Estimated by a model fitted to DFT

Q: What does ML-r2SCAN+rVV10 give for Pt2Si(100)/CuAl2(101)?
A: The work of separation is 3.1 J/m².

Task: estimate the ML-r2SCAN+rVV10 result for Pnma PtSi(100) on Pbcn Mo2C(101).
Answer: work of separation 4.1 J/m²

Task: estimate the ML-r2SCAN+rVV10 result for Pd5B2(100)/KH(110) (remark: this method failed a lab check: work of separation).
Answer: work of separation 1.4 J/m²

Task: estimate the ML-r2SCAN+rVV10 result for ScS(100)/TlBr(110) (remark: this method failed a lab check: work of separation).
Answer: work of separation 0.5 J/m²